Machine-learning estimates, not calculations

- Fm-3m Cu(111) on F-43m ScNiBi(110): estimated r2SCAN+rVV10 (remark: this method failed a lab check: work of separation) ideal work of separation 2.3 J m-2